A fitted model's guesses for known or invented materials (not calculations)

Calculations on Zn₃₃.₆Ga₁₃.₁O₅₃.₃ glass with ML-r²SCAN+rVV10 (remark: a learned potential made the glass) yield a volumetric mass density of 5.37 g/cm3.
Calculations on silicon-arsenic-tellurium glass (21 at.% Si, 36 at.% As and 43 at.% Te) with ML-r²SCAN+rVV10 (remark: a learned potential made the glass) yield a volumetric mass density of 4.64 g/cm3.
Calculations on germanium-arsenic-tellurium-sulfur glass (31 at.% Ge, 10 at.% As, 33 at.% Te and 26 at.% S) with ML-r²SCAN+rVV10 (remark: a learned potential made the glass) yield a volumetric mass density of 4.48 g/cm3.
Calculations on amorphous In54Sn36Si10 oxide with ML-r²SCAN+rVV10 (remark: a learned potential made the glass) yield a volumetric mass density of 6.35 g/cm3.